Neural-network predictions:

ML-r2SCAN+rVV10, against HSE06's band edges gives substitutional Ni on the In site in indium monoantimonide (InSb) in P6₃mc, no. 186 a defect's deepest level, from the nearer band edge of 0.111 eV.
ML-r2SCAN, against HSE06's band edges gives substitutional Sb on the Te site in zincblende beryllium telluride a defect's deepest level, from the nearer band edge of 0.57 eV.
ML-r2SCAN, against HSE06's band edges gives interstitial Ag in BaSrCu2S3 in R3m a defect's deepest level, from the nearer band edge of 0.375 eV.
ML-r2SCAN+rVV10, against HSE06's band edges gives substitutional Pd on the La site in KLaTe₄ in P4/nbm, no. 125 a defect's deepest level, from the nearer band edge of 0.292 eV.